Properties predicted by machine learning (not calculations):

Formula, Functional, Energy per unit interface area [J m-2]
HfNi₂Si₂/CdS(0001), ML-DFT-r2SCAN, 0.3
Eu/Ge(001), ML-DFT-r2SCAN, -2.1
ZrZn₂/β-Ga₂O₃(-201), ML-DFT-r2SCAN, -2.3
TiB on β-Ga2O3(100), ML-DFT-r2SCAN, -1.5
ScPt/3C-SiC(110), ML-DFT-r2SCAN, 1.6
PtSn₂/Ge(001), ML-DFT-r2SCAN, 0.7
La2Sn5 on CdTe(001), ML-DFT-r2SCAN, -0.4
TiSi2 on CdZnTe2(001), ML-DFT-r2SCAN, 1.0
SrSi/AlGaN₂(10-10), ML-DFT-r2SCAN, 1.0
ZrNi/c-BN(001), ML-DFT-r2SCAN, 2.9
TaPd2 on InGaP2(001), ML-DFT-r2SCAN, 0.4
RhPb on Ge(001), ML-DFT-r2SCAN, 0.2
HfPt3 on ZnSe(001), ML-DFT-r2SCAN, 1.3
LuSi on β-Ga2O3(001), ML-DFT-r2SCAN, -3.7
HfRh3 on CdS(10-10), ML-DFT-r2SCAN, 0.4
"TiAl on Si(110), with segregated Zr", ML-DFT-r2SCAN, 0.0
ZrOs₂/AlGaAs₂(001), ML-DFT-r2SCAN, 0.7
VRh₃/3C-SiC(001), ML-DFT-r2SCAN, 1.4
"Ti3Pd5 on Si(110), with segregated Ir", ML-DFT-r2SCAN, -0.4
Ta₂Ni/GaSb(110), ML-DFT-r2SCAN, 0.8
VIr3 on InAlP2(001), ML-DFT-r2SCAN, 0.8
PtSn₂/AlGaAs₂(001), ML-DFT-r2SCAN, 0.8
Ni₂Ga₃/4H-SiC(0001), ML-DFT-r2SCAN, 1.9
V₂Ga₅/ZnS(001), ML-DFT-r2SCAN, 1.0